Estimates, from a fitted model

# ML-estimated highest phonon frequency [cm⁻¹]; ML-estimated Debye temperature [K]; ML-estimated average volume per atom [Å³ per atom]; ML-estimated thermal conductivity κ [W/(m K)]; ML-estimated formation enthalpy [eV/atom]
CoPrO₂, 535 353 13.4 3.49 -2.50
La₂Zn₀.₂Mn₀.₈NiO₆Pb₀.₁ (#14), 651 397 11.8 2.47 -2.76
GaNa₃As₂, 271 255 24 1.67 -0.54
Ce3Rh2Si2, 322 218 22 1.55 -0.93
Nb₅BiO₁₂, 888 413 12.7 1.51 -2.66
Ba2SnWS6 (Fm-3m), 415 208 26 0.70 -1.32
SrCd2Sb3, 161 188 30 1.04 -0.45
Ni0.94Pt0.06S2, 458 416 15.5 6.5 -0.43
Gd2ErS2 (P4/mbm), 256 244 24 5.4 -1.83
CoGdO₃ (#62), 668 465 10.5 5.5 -2.59
Dy2Bi2O7, 639 340 14.2 1.36 -2.46
WLiCsO₄, 960 202 19.2 1.47 -2.38
ScAsO₄, 914 584 11.3 9.3 -2.58
FeInAsSe (#129), 266 219 23 4.20 -0.34
Fe₂Li₃P₃S₁₂ (#148), 591 274 21 2.14 -0.73
AgNaCl₃, 265 163 24 1.81 -1.14